amorphous zirconium niobium barium oxide (Zr0.69Nb0.27Ba0.04O2.095) by ML-r2SCAN+rVV10 (remark: a learned potential made the glass) -> Young's modulus 116 GPa
amorphous Cu68Si15Ta11Mg6 oxide by ML-r2SCAN+rVV10 (remark: a learned potential made the glass) -> Young's modulus 79 GPa
amorphous hafnium lanthanum phosphorus boron oxide (Hf0.6La0.24P0.09B0.07O1.89) by ML-r2SCAN+rVV10 (remark: a learned potential made the glass) -> Young's modulus 108 GPa
a-SiAlON (28.9 at.% Si, 10.1 at.% Al, 37.2 at.% O and 23.8 at.% N) by ML-r2SCAN+rVV10 (remark: a learned potential made the glass) -> Young's modulus 152 GPa
Mo4Fe amorphous alloy by ML-r²SCAN (remark: a learned potential made the glass; the modulus is about 15% above a fully relaxed glass's) -> Young's modulus 161 GPa
a-Ge-N-Co (23 at.% N and 19 at.% Co, balance Ge) by ML-r²SCAN (remark: a learned potential made the glass; the modulus is about 15% above a fully relaxed glass's) -> Young's modulus 92 GPa
amorphous Al54Zr36Sn10 oxynitride with 39% N by ML-r2SCAN+rVV10 (remark: a learned potential made the glass) -> Young's modulus 157 GPa
Zr-Cu-Al amorphous alloy (33 at.% Cu and 22 at.% Al, balance Zr) by ML-r²SCAN (remark: a learned potential made the glass; the modulus is about 15% above a fully relaxed glass's) -> Young's modulus 94 GPa
a-Se-S-Si (18 at.% S and 6 at.% Si, balance Se) by ML-r2SCAN+rVV10 (remark: a learned potential made the glass) -> Young's modulus 11 GPa
amorphous Si84Bi9B7 oxynitride with 46% N by ML-r2SCAN+rVV10 (remark: a learned potential made the glass) -> Young's modulus 128 GPa
amorphous tin gallium zinc indium oxide (Sn0.51Ga0.3Zn0.12In0.07O1.695) by ML-r2SCAN+rVV10 (remark: a learned potential made the glass) -> Young's modulus 125 GPa
Nb-Pb amorphous alloy (29 at.% Pb, balance Nb) by ML-r²SCAN (remark: a learned potential made the glass; the modulus is about 15% above a fully relaxed glass's) -> Young's modulus 75 GPa
a-Te-Ga-Se (32 at.% Ga and 10 at.% Se, balance Te) by ML-r2SCAN+rVV10 (remark: a learned potential made the glass) -> Young's modulus 26 GPa
amorphous Si50Cu32Ta10Co8 by ML-r²SCAN (remark: a learned potential made the glass; the modulus is about 15% above a fully relaxed glass's) -> Young's modulus 132 GPa
a-(Si0.69Ge0.31)O2 by ML-r2SCAN+rVV10 (remark: a learned potential made the glass) -> Young's modulus 60 GPa
a-Si-H-Co-N (21 at.% H, 4 at.% Co and 4 at.% N, balance Si, mass density 1.908 g cm⁻³) by ML-r2SCAN+rVV10 (remark: a learned potential made the glass) -> Young's modulus 72 GPa